Machine-learning estimates, not calculations

orthorhombic Ag3PS4(100)/cubic CaO(100) interface by ML-estimated r2SCAN+rVV10 => work of separation 0.71 J/m²
cubic TaC(100)/orthorhombic Sr3GeO(010) interface by ML-estimated r2SCAN+rVV10 (remark: this method failed a lab check: work of separation) => work of separation 1.24 J/m²
cubic PrMg(110)/tetragonal YB4(100) interface by ML-estimated r2SCAN+rVV10 => work of separation 2.29 J/m²
tetragonal Pr2O2Te(103)/cubic ZnGa2O4(110) interface by ML-estimated r2SCAN+rVV10 => work of separation 1.33 J/m²
R-3m AgInO2(01-12) on I41/a CaWO4(112) by ML-estimated r2SCAN+rVV10 => work of separation 0.77 J/m²
Sr(111) on V-ended V3Si(111) (A15 structure) by ML-estimated r2SCAN+rVV10 (remark: this method has passed no lab check, and failed one on pairs that react) => work of separation 1.66 J/m²
hexagonal Pt2Ge(10-10)/tetragonal CaZnF4(112) interface by ML-estimated r2SCAN+rVV10 (remark: this method failed a lab check: work of separation) => work of separation 0.69 J/m²
Ni(001) on OsO2(110) (rutile structure) by ML-estimated r2SCAN+rVV10 (remark: this method has passed no lab check, and failed one on pairs that react) => work of separation 2.85 J/m²
I41md TaP(101) on Pnma LaInO3(001) by ML-estimated r2SCAN+rVV10 (remark: this method failed a lab check: work of separation) => work of separation 2.56 J/m²
Os(0001) on TaB(101) (CrB structure) by ML-estimated r2SCAN+rVV10 (remark: this method has passed no lab check, and failed one on pairs that react) => work of separation 5.21 J/m²
I4/mcm TlInSe2(100) on Immm Sr2PdO3(001) by ML-estimated r2SCAN+rVV10 => work of separation 0.37 J/m²
Ti-ended Ti2SnC(0001)–Sr(111) interface by ML-estimated r2SCAN+rVV10 (remark: this method has passed no lab check, and failed one on pairs that react) => work of separation 1.76 J/m²